Estimated by a model fitted to DFT

CuBS₂ (101)/K₂S (110) interface by surrogate r2SCAN+rVV10 => work of separation 0.9 J/m²